Neither calculated nor measured, every value below is a machine-learned model's estimate of what the named method would find. Some random noise has been added.

Method: estimated DFT (r2SCAN); property: relaxed film-substrate work of separation; structure: Ag(001) deposited over a sheet density of 4.1e14 oxygen atoms per cm² on Al2O3(0001) (corundum structure) (remark: not checked against measurements); value: 1.0 J m-2.
Going by estimated DFT (r2SCAN), the dopant segregation energy (best interface site relative to the semiconductor interior, negative if the interface is preferred) for the boron interstitial at the interface of HfGe2 on Si(110) (remark: an idealized interface) should be about -4.32 eV.
Turning to the Ag(111)/TiSi2(111) (C49 structure) boundary decorated with 1.3e15 atoms/cm² of fluorine (remark: this method has passed no lab check, and failed one on pairs that react), the estimated r²SCAN+rVV10 interfacial work of separation (both surfaces relaxed, impurity retained by the one that binds it more strongly) amounts to about 0.9 J m-2.
Going by estimated DFT (r2SCAN), the relaxed separation work for CuZn(110) on MgO(110) (rock salt structure) with hydrogen at an areal density of 9.4 nm^-2 between them (remark: not checked against measurements) should be about 1.12 J m-2.
For the binding energy of the complex (energy cost of separating the pair) for neutral defects for a pair made of a Br dopant on an O site and a H dopant on an O site (Br_O–H_O) in cuprite Cu2O, the estimated hybrid DFT (HSE06) value is 1.57 eV.
Checked the estimated DFT (r2SCAN) segregation energy (minimum dopant energy over interface sites minus its energy within the semiconductor) for one zinc atom in an interstitial position placed at the Er3Si5 (AlB2 type with ordered vacancies)-on-Si(110) interface (remark: an idealized interface) and got -2.7 eV.
For reference, the estimated hybrid DFT (HSE06) binding energy (positive if they attract) (between neutral defects) for a Br–Cl defect pair (Br_N–Cl_i) in wurtzite GaN (P63mc) is 1.8 eV.
